{"formula": "Dy2Ti2SeSO5", "sg": "R-3", "xc": "ML-r²SCAN", "universal anisotropy index": 0.9}